Cr4Ta (space group I4/m); ML-r²SCAN; net magnetic moment μ: 0.001 Bohr magnetons per atom
hexagonal Mg2In6Te2Se9 (space group P6_3); ML-r2SCAN+rVV10; net magnetic moment μ: 0.000 Bohr magnetons per atom
tetragonal MgCoGe2 (space group I4/mmm); ML-r²SCAN; net magnetic moment μ: 0.000 Bohr magnetons per atom
cubic NbSiTe (space group P2_13); ML-r2SCAN+rVV10; net magnetic moment μ: 0.000 Bohr magnetons per atom
tetragonal AlNi5Zn4 (space group P4/mmm); ML-r²SCAN; net magnetic moment μ: 0.001 Bohr magnetons per atom
triclinic Zn3(BO3)(SiO3)(OH) (space group P-1); ML-HSE06; net magnetic moment μ: 0.000 Bohr magnetons per atom
monoclinic Ba3Rh2Bi7 (space group P2/m); ML-r2SCAN+rVV10; net magnetic moment μ: 0.000 Bohr magnetons per atom
monoclinic LaMo5O8 (space group P2_1/c); ML-r²SCAN; net magnetic moment μ: 0.000 Bohr magnetons per atom